Tl2Co2Si2HgS7 (Imma) was studied in ML-DFT-r2SCAN, where its static dielectric constant ε_0 equals 15.9. cubic cobalt(II) oxide (100)/cubic ruthenium monosilicide (100) was studied in ML-r2SCAN+rVV10 (remark: this method failed a lab check), where its ideal work of separation equals 2.31 J/m2. Within ML-r2SCAN+rVV10, averaged at 300 K, AgMo2IrO8 (No. 12) is found to have an average hole effective mass of 2.13 mₑ. Bi2InSe4I (No. 12) was studied in ML-DFT-HSE06, where its predicted band-gap energy equals 1.65 eV. Ta2Ni3Zn (No. 194) was studied in ML-DFT-r2SCAN, where its plasma frequency equals 3.25 eV. the antifluorite-type sodium oxide (111)–silver(001) interface was studied in ML-r2SCAN+rVV10 (remark: this method failed a lab check), where its ideal work of separation equals 0.50 J/m2. amorphous boron lanthanum oxide (La/(B+La) = 0.02) was studied in ML-r2SCAN+rVV10 (remark: a learned potential made the glass), where its Young's modulus E equals 34.5 GPa. Within an ML model of a dielectric-dependent hybrid+SOC, the lanthanum scandate/SrTi0.25Zr0.75O3 heterojunction, strained to KTa0.75Sb0.25O3 (001) (remark: this method failed a lab check) is found to have a ΔE_v (LaScO3 relative to SrZr0.75Ti0.25O3) of 0.31 eV. the gallium arsenide (001)–ScAu interface was studied in ML-r2SCAN with HSE06 band edges (remark: this method failed a lab check), where its n-SBH equals 0.32 eV. Within ML-r2SCAN+rVV10, the rhodium ditelluride/ML α-In2Se3 (octahedral indium down) junction is found to have an unrelaxed work of adhesion of 0.33 J/m2. Within ML-DFT-r2SCAN, the (101) surface of RbSc5Se8 (C2/m) is found to have a VBM depth below vacuum of 5.24 eV. Within ML-DFT-HSE06, Sr6Y2SbAsO6 (No. 15) is found to have a high-frequency dielectric constant of 5.43. a Pt3Os gate electrode on a-HfO2 was studied in ML-DFT-r2SCAN (remark: a learned potential made the glass; this method failed a lab check), where its effective workfunction Φ_eff equals 4.92 eV. the gallium phosphide/GaP0.9375As0.0625 heterojunction, strained to AlAs0.625P0.375 (001) was studied in ML-HSE06+SOC (remark: this method failed a lab check), where its ΔE_c (GaAs0.0625P0.9375 relative to GaP) equals 0.03 eV. half-Heusler YNiSb(100)/cubic boron phosphide (100) was studied in ML-r2SCAN+rVV10 (remark: this method failed a lab check), where its ideal work of separation equals 2.49 J/m2. Within ML-DFT-HSE06, amorphous germanium-selenium-sulfur (30 at.% Ge, 30 at.% Se and 40 at.% S) (remark: a learned potential made the glass) is found to have a predicted E_g (without band tails) of 2.71 eV.